Machine-learning estimates, not calculations

Calculations on Ca on Hf's site next to Ti on Hf's site in HfO2 (space group Pca21) with estimated HSE06 yield a neutral complex dissociation energy of 0.54 eV. With surrogate HSE06, we obtain for Al on B's site next to Zn on B's site in BN (space group F-43m) a binding energy of the -1 complex of -0.29 eV. Calculations on migration of interstitial Cd in GaSb (space group F-43m) (zinc-blende, charge 0) with estimated HSE06 yield an energy barrier for diffusion (excluding formation) of 0.73 eV. With surrogate HSE06, we obtain for F on the O sublattice immediately neighbouring interstitial Li in alpha-quartz SiO2 (space group P3221) a binding energy (positive if they attract) (F_O(-1) + Li_i(-1) → F_O–Li_i(-2)) of -0.03 eV. With surrogate HSE06, we obtain for a N_C substitution next to substitutional Sr on the Si sublattice in 4H-SiC a fixed-charge binding energy for N_C(+1) + Sr_Si(0) → N_C–Sr_Si(+1) of 1.4 eV. With ML-estimated HSE06, we obtain for a C_i interstitial beside a Mn atom occupying an Al site in wurtzite AlN (remark: shallow levels aren't counted) a +1/0 thermodynamic level (from VBM) of 2.11 eV. Calculations on As on O's site next to F on O's site in rutile SnO2 with ML-HSE06 yield an association energy for As_O(+3) + F_O(+1) → As_O–F_O(+4) of -0.6 eV. Calculations on one Mo atom in place of a host Ga atom and substitutional Nb on the Ga site side by side in β-Ga2O3 (space group C2/m) with ML-estimated HSE06 (remark: shallow levels aren't counted) yield a +2/+1 thermodynamic level (from VBM) of 2.76 eV. Calculations on Au in interstitial configuration carrying total charge -1 in CaF2 (fluorite-type) with ML-predicted HSE06 yield a migration barrier of 1.02 eV. Calculations on interstitial H diffusion in BAs (space group F-43m) (zinc-blende, charge -1) with ML-estimated r2SCAN yield a migration barrier of 1.03 eV. Calculations on a Ni_i interstitial beside Bi substituting for C in C (space group Fd-3m) with ML-estimated HSE06 (remark: shallow levels aren't counted) yield a transition level above valence band (+1/0) of 2.61 eV. With estimated HSE06, we obtain for substitutional Cd on the Zr sublattice paired with an extra, interstitial H atom in Hf0.5Zr0.5O2 in hafnia's polar orthorhombic form, with Hf and Zr in alternate (001) planes (remark: shallow levels aren't counted) a 0/-1 level below the conduction band minimum of 4.63 eV. Calculations on the C_Se-Fe_i complex in zinc-blende ZnSe (space group F-43m) with estimated HSE06 (remark: shallow levels aren't counted) yield a transition level below conduction band (0/-1) of 0.88 eV. With ML-predicted r2SCAN, we obtain for the +2 state of interstitially diffusing Ba in crystalline InGaZnO4, with Ga and Zn ordered in rows an activation energy for migration of 1.39 eV. With surrogate HSE06, we obtain for the Sn_La-Sr_La complex in hexagonal La2O3 (space group P-3m1) (remark: shallow levels aren't counted) a E(+1/0) − E_VBM of 0.63 eV. With ML-HSE06, we obtain for the Cd_Al-Sn_Al complex in α-Al2O3 a neutral-state association energy of 5.52 eV. With ML-predicted HSE06, we obtain for C at a site normally held by N as a nearest neighbour of interstitial O in wurtzite GaN a fixed-charge binding energy for C_N(+3) + O_i(+1) + h⁺ → C_N–O_i(+5) of 2.79 eV. Calculations on Nb on Ti's site next to interstitial Cl in anatase TiO2 with surrogate HSE06 (remark: shallow levels aren't counted) yield a transition level above valence band (+1/0) of 3.14 eV. With surrogate HSE06, we obtain for an Al_Zn substitution next to interstitial K in wurtzite ZnO a binding energy with pair and constituents neutral of -0.52 eV. Calculations on one Na atom in place of a host Zr atom paired with the Ti_Si substitutional defect at nearest-neighbour distance in zircon (ZrSiO4) with ML-estimated HSE06 (remark: shallow levels aren't counted) yield a transition level above valence band (-1/-3) of 1.71 eV. Calculations on Sn migration by the interstitial mechanism in ZrO2 (space group P42/nmc) (tetragonal, charge +2) with estimated r2SCAN yield a rate-limiting migration barrier of 1.97 eV. With ML-predicted HSE06, we obtain for a nearest-neighbor pair of a Na_i interstitial and a Bi atom occupying a Si site in diamond cubic Si a neutral binding energy of 0.18 eV. Calculations on a nearest-neighbor pair of C substituting for N and a B atom occupying a Si site in β-Si3N4 (space group P63/m) with ML-predicted HSE06 (remark: shallow levels aren't counted) yield an energy of the +1/0 transition below the conduction band bottom of 5.06 eV. With ML-HSE06, we obtain for an extra Cu atom between lattice sites adjacent to Sc occupying one Hf site in hafnon, HfSiO4 (remark: shallow levels aren't counted) a transition level above valence band (+1/0) of 2.84 eV.